## La(111) on Ti-ended Ti2AlC(0001) (211 MAX structure)
ML-r2SCAN+rVV10 results
remark: this method failed a lab check
work of separation: 2.83 J/m²

## Nb-terminated NbB2(0001) (aluminium diboride structure)/Cu(001) interface
ML-r2SCAN+rVV10 results
remark: this method failed a lab check
work of separation: 4.33 J/m²